* In32Ge68 glass: ML-r2SCAN+rVV10 (remark: a learned potential made the glass) ΔE_f 0.09 eV atom⁻¹
* La4Mg3Ag10 [Cmce, #64]: ML-PBEsol predicted electronic band gap 0.00 eV
* Al2O3 covered by MnTl: ML-r2SCAN (remark: a learned potential made the glass; this method failed a lab check) eWF 4.01 eV
* La3TeO6(AlO3) [P63, #173], 300 K: ML-r2SCAN lattice thermal conductivity κ_l in the absence of isotopic disorder 3.3 W m-1 K-1
* fluorite-type NiSi2 (110)/monoclinic LaNbO4 (22-1) stack: ML-r2SCAN+rVV10 with HSE06 band edges (remark: this method failed a lab check) barrier height Φ_Bn 1.23 eV
* Cd2GaAsS2 [P3m1, #156]: ML-HSE06 clamped-ion dielectric permittivity ε(∞) 6.76
* MgZrSc9NiPt2 [Cmm2, #35]: ML-r2SCAN ΔE_f -0.45 eV atom⁻¹
* VZn3 on AlGaSb2(001): ML-r2SCAN with HSE06 band edges (remark: this method failed a lab check) barrier height Φ_Bn 0.61 eV
* BiGaSe3 [Fdd2, #43], temperature: 300: ML-r2SCAN+rVV10 κ_L (avg., isotopically pure, 300 K, r2SCAN-BTE) 0.83 W m-1 K-1
* SnTeS [P21/c, #14]: ML-r2SCAN and r2SCAN+rVV10 static dielectric constant κ 10.9
* ordered Tl2Sn0.5Si0.5S3 [P21, #4]: ML-r2SCAN+rVV10 ΔE_f -0.59 eV atom⁻¹
* InZr2Pt2AuGe4 [Cc]: ML-r2SCAN rigidity modulus 44.9 GPa